Estimated by a model fitted to DFT

{"formula": "AlN", "sg": "P63mc", "case": "interstitial Ar atoms [0], wurtzite", "xc": "ML-predicted r2SCAN", "hopping barrier for long-range diffusion [eV]": 0.82}
{"formula": "CdTe", "sg": "F-43m", "case": "vanadium migration by the interstitial mechanism, zinc-blende, charge 0", "xc": "ML-estimated DFT-HSE06", "migration barrier [eV]": 0.83}
{"formula": "rhombohedral LaAlO3", "sg": "R-3c", "case": "Mg_Al-Nb_Al complex", "xc": "estimated HSE06", "pair binding energy (Mg_Al(-1) + Nb_Al(0) → Mg_Al–Nb_Al(-1)) [eV]": 0.12}
{"formula": "alpha-quartz SiO2", "case": "complex of B in place of one Si atom and substitutional Se on the O sublattice", "xc": "surrogate HSE06", "E_B (neutral) [eV]": 2.38}
{"formula": "diamond-cubic Ge", "sg": "Fd-3m", "case": "nearest-neighbour pair of Sb on the Ge sublattice and C at a site normally held by Ge", "xc": "ML-HSE06", "binding energy of the neutral pair [eV]": 0.06}
{"formula": "cuprite Cu2O", "case": "Fe on Cu's site next to Si on Cu's site", "xc": "ML-estimated HSE06", "remark": "shallow levels aren't counted", "(+2/+1) level measured from the valence band maximum [eV]": 0.65}
{"formula": "bixbyite In2O3", "case": "N_O-Ti_In complex", "xc": "ML-estimated HSE06", "remark": "shallow levels aren't counted", "charge transition level (+3/+2) below the conduction band minimum [eV]": 1.43}
{"formula": "InGaZnO4", "sg": "P2/m", "case": "Y-on-Zn substitution adjacent to substitutional Al on the Ga site, an ordered alloy", "xc": "surrogate HSE06", "binding energy (Fermi level at mid-gap) [eV]": 0.05}
{"formula": "diamond (C)", "case": "K_i interstitial beside a Si_C substitution", "xc": "surrogate HSE06", "stabilization energy of the pair in Si_C(0) + K_i(+1) + 2 e⁻ → Si_C–K_i(-1) [eV]": -0.11}
{"formula": "wurtzite ZnO", "case": "Hf on Zn's site next to interstitial Na", "xc": "ML-HSE06", "binding energy for E_F pinned at the conduction band's bottom [eV]": -0.96}
{"formula": "anatase TiO2", "case": "Be_Ti-V_Ti pair, q = -6", "xc": "ML-predicted HSE06", "migration barrier [eV]": 1.91}
{"formula": "bixbyite Sc2O3", "case": "As interstitial, q = +3", "xc": "ML-estimated r2SCAN", "migration barrier [eV]": 1.95}